an ML model of the study of adsorption in HSE06+D4 (starting from r2SCAN's structures) predicts that the (010) surface of Ni4ZnC [Cmmm] has a HSE06+D4 adsorption energy of carbon of 2.47 eV.